{"formula": "Zn₂Ca₆Ba", "sg": "C2/m, #12", "xc": "ML-r²SCAN", "resistivity times mean free path along best axis [×10⁻¹⁶ Ω m²]": 19.8}